Values estimated by a neural network for materials that may not exist

ML-r2SCANh gives PrCoW2N6 (space group P21/m) an electronic permittivity of 7.93.

ML-r2SCAN+U and HSE06 gives SrAc2O4 (space group Cmc2_1, orthorhombic) an electronic permittivity of 3.75.

ML-HSE06 predicts that Nd4Y2W3O18 (space group P2_12_12_1, orthorhombic) has an electronic permittivity of 4.14.

ML-HSE06, on the structure from r2SCAN+U gives SrLaPdRuO6 (space group Pc, monoclinic) an electronic permittivity in HSE06 of 8.1.

ML-PBEsol+U, on the structure from r2SCAN+rVV10 predicts that MnSb2O4 (space group R-3m, rhombohedral) has an electronic permittivity of 5.04.

ML-r²SCAN predicts that Rb2PbSi (space group I4_1/a, tetragonal) has an electronic permittivity by r2SCAN of 8.1.

ML-r2SCAN and r2SCAN+rVV10 gives TlScGeSe3 (space group P2_1/m, monoclinic) an electronic permittivity of 10.3.

ML-r2SCANh predicts that Mg6Zn4Ge5 (space group Fm-3m) has an electronic permittivity of 18.6.

ML-HSE06 gives Ca2W3O8 (space group Cm) an electronic permittivity of 5.03.

ML-HSE06 predicts that TiTaF7 (space group I4/mmm) has an electronic permittivity of 2.41.

ML-r²SCAN gives K2ScInSe4 (space group R-3m) an electronic permittivity by r2SCAN of 6.05.

ML-r²SCAN predicts that CdV2O6 (space group P-31m, trigonal) has an electronic permittivity of 7.38.

ML-PBE0 predicts that Rb3TaO4 (space group P6_3mc, hexagonal) has an electronic permittivity of 2.39.

ML-r2SCAN+U gives Bi2V4O13 (space group C2/m, monoclinic) an electronic permittivity of 5.42.

ML-r²SCAN gives Tl3Ge2BF10 (space group Ibca, orthorhombic) an electronic permittivity by r2SCAN of 2.83.

ML-HSE06 predicts that C15H23NO (space group P1, triclinic) has an electronic permittivity of 2.51.